AuCu2MgPrZn4 in No. 123 by ML-r²SCAN => ε_2^inter(1.25 eV) 30
Au2SeTe in No. 8 by ML-r²SCAN+rVV10 => ε_2^inter(1.25 eV) 15
Ag7Ba2FeGa16Sr14 in No. 81 by ML-r²SCAN => ε_2^inter(1.25 eV) 27
RbY4Hg6Se10S in I4mm by ML-r²SCAN => ε_2^inter(1.25 eV) 1.3
Ca2Ni3ZnAs4 (calcium nickel zinc arsenide) in No. 115 by ML-r²SCAN => ε_2^inter(1.25 eV) 17
Ga7Ni4Ru21Sn4Y10 in No. 8 by ML-r²SCAN => ε_2^inter(1.25 eV) 34
Y2InTe4 (yttrium indium telluride) in No. 166 by ML-r²SCAN => ε_2^inter(1.25 eV) 3.3
Sr3Ca2Fe2Si2Rh in P-1 by ML-r²SCAN+rVV10 => ε_2^inter(1.25 eV) 17
ScPtSi3 in P2/m by ML-r²SCAN => ε_2^inter(1.25 eV) 20
Sc6Tc3NiPtN7 in P-1 by ML-r²SCAN => ε_2^inter(1.25 eV) 22
NiHfZnLi in F-43m by ML-r²SCAN => ε_2^inter(1.25 eV) 15
Sr2Be3In in R-3m by ML-r²SCAN => ε_2^inter(1.25 eV) 22
FeNb4Ni4As4 (iron niobium nickel arsenide) in No. 87 by ML-r²SCAN => ε_2^inter(1.25 eV) 31
SrLaSc2Se4 in P2/m by ML-r²SCAN+rVV10 => ε_2^inter(1.25 eV) 3.2
Y-Cr-Pt compound YCrPt2 in No. 166 by ML-r²SCAN => ε_2^inter(1.25 eV) 35
Ba4La4PbSb4Y in No. 8 by ML-r²SCAN+rVV10 => ε_2^inter(1.25 eV) 11
Mg2P3Ru8Si3 in No. 129 by ML-r²SCAN => ε_2^inter(1.25 eV) 17
Zr-Au-Pt compound Zr6AuPt in No. 139 by ML-r²SCAN => ε_2^inter(1.25 eV) 42
Eu2Pd4AuGe3 in P-4m2 by ML-r²SCAN => ε_2^inter(1.25 eV) 21
Sr-Mg-In compound Sr3MgIn3 in No. 12 by ML-r²SCAN => ε_2^inter(1.25 eV) 21
Sc-Hf-Ir compound ScHfIr4 in No. 191 by ML-r²SCAN => ε_2^inter(1.25 eV) 33
Sr-Ca-Al compound Sr2CaAl in No. 38 by ML-r²SCAN => ε_2^inter(1.25 eV) 19
Ba4Pd5S in No. 164 by ML-r²SCAN => ε_2^inter(1.25 eV) 12